P63mc MoN(10-10) on P-4m2 InGaAs2(001) [zincblende (100)] by ML-r2SCAN+rVV10 with HSE06 band edges (remark: this method failed a lab check) → electron barrier 0.13 eV
Ca2Ir3O8 (space group P63mc), (21-30) surface by ML-r2SCAN+U → ionization energy 4.68 eV